Surrogate-model predictions

ML-DFT-HSE06 gives F on C's site next to interstitial C in 4H-SiC (P63mc) an association energy for neutral defects (> 0 is attractive) of 4.99 eV.

surrogate DFT-HSE06 predicts that interstitial Cr next to interstitial Ni in C (Fd-3m) has an association energy for Fermi level at the valence band maximum (> 0 is attractive) of -0.97 eV.

ML-estimated DFT-r2SCAN predicts that Te_i migration in monoclinic zirconia (charge state +2) has a migration barrier of 2.5 eV.

ML-DFT-HSE06 gives a pair made of the iron interstitial and zirconium substituting for hafnium in monoclinic hafnium oxide (P2_1/c, No. 14) an association energy for neutral defects (> 0 is attractive) of 0.08 eV.

ML-predicted DFT-r2SCAN gives Mo_i migration in tetragonal tin monoxide (charge state +3) a migration barrier of 1.18 eV.

ML-DFT-HSE06 predicts that a pair made of tantalum substituting for aluminum and scandium substituting for aluminum in α-alumina (R-3c, No. 167) has an association energy for (Sc_Al–Ta_Al)^- from Sc_Al^0 + Ta_Al^- (> 0 is attractive) of 0.95 eV.

ML-DFT-HSE06 predicts that a pair made of yttrium substituting for gallium and carbon substituting for nitrogen in alpha-gallium nitride (remark: shallow levels aren't counted) has a trap level Et − Ev (3+/5+) of 0.03 eV.

ML-predicted DFT-HSE06 gives a pair made of sulfur substituting for oxygen and beryllium substituting for silicon in α-quartz silica (P3_221, No. 154) an association energy for (Be_Si–S_O)^2+ from Be_Si^+ + S_O^+ (> 0 is attractive) of 6.13 eV.

estimated DFT-HSE06 predicts that Ag on Ga's site next to a vacancy of P in zinc-blende GaP (F-43m) has an association energy for (Ag_Ga–V_P)^- from Ag_Ga^2- + V_P^+ (> 0 is attractive) of 1.97 eV.

estimated DFT-HSE06 predicts that N on Si's site next to interstitial Cr in diamond cubic Si (Fd-3m) has an association energy for (N_Si–Cr_i)^0 from N_Si^- + Cr_i^+ (> 0 is attractive) of 1.89 eV.

estimated DFT-HSE06 gives a pair made of magnesium substituting for aluminum and arsenic substituting for nitrogen in w-aluminum nitride an association energy for (As_N–Mg_Al)^+ from As_N^+ + Mg_Al^0 (> 0 is attractive) of 1.61 eV.

estimated DFT-HSE06 predicts that a pair made of the carbon interstitial and strontium substituting for gallium in beta-gallium oxide (C2/m, No. 12) (remark: shallow levels aren't counted) has a trap level Et − Ev (0/+) of 2.84 eV.

ML-DFT-HSE06 predicts that La on Ce's site next to Si on O's site in ceria (CeO2) (Fm-3m) (remark: shallow levels aren't counted) has a trap level Et − Ev (3+/5+) of 1.91 eV.

ML-predicted DFT-HSE06 predicts that a pair made of phosphorus substituting for oxygen and phosphorus substituting for indium in cubic indium oxide (remark: shallow levels aren't counted) has a trap depth Ec − Et (+/3+) of 0.98 eV.

ML-DFT-HSE06 predicts that a pair made of yttrium substituting for zinc and antimony substituting for gallium in InGaZnO4 (IGZO) (P2/m, No. 10) (chemically ordered alloy) has an association energy for Fermi level at the conduction band minimum (> 0 is attractive) of -0.46 eV.

ML-predicted DFT-r2SCAN gives V_C-mediated Al_C diffusion in rock-salt tantalum carbide a migration barrier of 4.33 eV.

surrogate DFT-HSE06 gives a pair made of oxygen substituting for phosphorus and carbon substituting for indium in cubic indium phosphide (F-43m, No. 216) an association energy for Fermi level in the middle of the gap (> 0 is attractive) of 0.81 eV.

estimated DFT-HSE06 predicts that a pair made of manganese substituting for tungsten and indium substituting for tungsten in 2H-tungsten disulfide (P6_3/mmc, No. 194) (remark: shallow levels aren't counted) has an acceptor ionization energy (-/0) of 0.22 eV.

ML-DFT-HSE06 predicts that a pair made of the chromium interstitial and gold substituting for germanium in zinc-blende Si0.5Ge0.5 (F-43m, No. 216) (chemically ordered alloy) (remark: shallow levels aren't counted) has an acceptor ionization energy (-/0) of 0.8 eV.

ML-estimated DFT-HSE06 predicts that Nb on Zr's site next to Zn on Zr's site in ZrSiO4 (I41/amd) has an association energy for (Nb_Zr–Zn_Zr)^2+ from Nb_Zr^+ + Zn_Zr^+ (> 0 is attractive) of -0.11 eV.

ML-predicted DFT-HSE06 predicts that Sb on Sc's site next to interstitial Fe in cubic Sc2O3 (Ia-3) has an association energy for (Sb_Sc–Fe_i)^2- from Sb_Sc^2- + Fe_i^0 (> 0 is attractive) of 0.77 eV.

estimated DFT-HSE06 gives a pair made of the iron interstitial and calcium substituting for zinc in zinc-blende ZnSe an association energy for Fermi level in the middle of the gap (> 0 is attractive) of 0.17 eV.

surrogate DFT-HSE06 predicts that Mo_i migration in tetragonal strontium titanate (charge state +4) has a migration barrier of 2.59 eV.

ML-DFT-HSE06 gives a pair made of the lithium interstitial and titanium substituting for zirconium in ordered Hf0.5Zr0.5O2 (Pc, No. 7) (chemically ordered alloy) an association energy for (Ti_Zr–Li_i)^0 from Ti_Zr^- + Li_i^+ (> 0 is attractive) of 0.59 eV.